Estimates, from a fitted model

# ML-estimated enthalpy of formation [eV/atom]; ML-estimated characteristic Debye temperature [kelvins]; ML-estimated highest phonon frequency [cm^-1]
HgCeN2 -0.77, 280, 636
SmOI (P4/nmm) -3.0, 200, 468
CsCeCl5 -2.3, 140, 314
NiAg2SnTe4 (I-42m) -0.16, 150, 206
Cs2Se -1.3, 110, 102
AlBTe3 -0.27, 190, 786
Br2CaH4O2 -1.5, 240, 2690
Pt24Hf5 -0.71, 260, 198
VCu 0.05, 400, 278
CeTi4Ge8 -0.63, 400, 322
AlHS (R-3m) -0.76, 360, 1768
SrCBr3 (Pnma) -1.4, 170, 857
Ni2Ge -0.31, 340, 288
Cr3B -0.27, 750, 630
IrBr4 -0.32, 120, 270
CoCaP -0.9, 420, 384
Ir5Ge3 -0.25, 270, 279
Zr0.72Cd0.28O2 -3.2, 470, 741
VGe2 -0.17, 490, 288
ZrNH -1.3, 590, 1231
Lu4Mn4CdB4O21 -2.7, 460, 1118
Cr3Tl 0.22, 300, 256
Ba2PtO2F2 (I4/mmm) -2.8, 280, 478
RbCu2O2 -1.1, 240, 625
GaNaF4 (Cmcm) -3.0, 380, 619
La3BrO4 (Cmcm) -3.6, 310, 518
Co3Te -0.02, 270, 275
BiCdSe2F -1.0, 180, 258
OF -0.08, 160, 1323
Mn0.96Zn0.04O -2.0, 500, 359
AgK3I5 -1.3, 110, 142
Tm6Si6Ru2O25 -3.2, 520, 1025